Machine-learning estimates, not calculations

4H-silicon carbide, diffusion of interstitial ruthenium, q = +1 | ML-predicted DFT (r2SCAN) | migration barrier: 2.29 eV
monoclinic hafnium oxide [P2₁/c, monoclinic], Liᵢ-Cᵢ | surrogate hybrid DFT (HSE06) (remark: shallow levels aren't counted) | transition level below conduction band (-2/-3): 0.24 eV